Machine-learning estimates, not calculations

According to estimated r2SCAN+rVV10, hexagonal Hf$_{2}$S (10$\bar{1}$0) deposited on cubic PrB$_{6}$ (111) has a work of separation of 1.59 J/m².
At the estimated r2SCAN+rVV10 level, D0a TaNi$_{3}$ (100) deposited on hexagonal Na$_{3}$As (0001) (remark: this method failed a lab check: work of separation) shows a work of separation of 1.19 J/m².